Estimates, from a fitted model

The ML-estimated elastic constant C12 of B0.05Pt0.95 (room temperature) is 240 gigapascals.